formula & space group & system & theory & remark & result \\
\hline
Mg$_{2}$AsN$_{3}$ & No. 84 & N self-interstitial (N$_{\mathrm{i}}$) & ML-r2SCAN with HSE06 band edges & further charges may be stable & (0/-) CTL above the VBM 2.46 eV \\
AuB & R-3m & - & ML-r²SCAN & - & B$_{0}$ 156 GPa \\